Surrogate-model predictions

{"compound": "Bi4Se3(0001) deposited on Fe3Al2Si4(021)", "method": "ML-r2SCAN+rVV10", "ideal work of separation [J/m²]": 1.1}
{"compound": "LaFeO3(110) deposited on LaGaO3(110)", "method": "ML-r2SCAN+rVV10", "ideal work of separation [J/m²]": 3.2}
{"compound": "PtGe2(101) deposited on CuSe2(001)", "method": "ML-r2SCAN+rVV10", "ideal work of separation [J/m²]": 1.1}
{"compound": "VP(10-10) deposited on RbLaO2(0001)", "method": "ML-r2SCAN+rVV10", "remark": "this method failed a lab check: work of separation", "ideal work of separation [J/m²]": 0.4}
{"compound": "ThN(100) deposited on AlInN2(010) [wurtzite (10-10)]", "method": "ML-r2SCAN+rVV10", "remark": "this method failed a lab check: work of separation", "ideal work of separation [J/m²]": 2.2}
{"compound": "Se(10-10) deposited on SrMg2As2(0001)", "method": "ML-r2SCAN+rVV10", "ideal work of separation [J/m²]": 0.6}
{"compound": "CdF2(111) with a Cu(001) overlayer", "method": "ML-r2SCAN+rVV10", "remark": "this method failed a lab check: a work of adhesion's change between two substrates", "ideal work of separation [J/m²]": 0.9}
{"compound": "Ag(100) deposited on TaRuSb(110)", "method": "ML-r2SCAN+rVV10", "remark": "this method failed a lab check: work of separation", "ideal work of separation [J/m²]": 2.3}